{"formula": "double perovskite Lu2MnNiO6", "xc": "ML-r2SCAN+U", "highest magnetic moment on any atom [Bohr magnetons]": 2.62}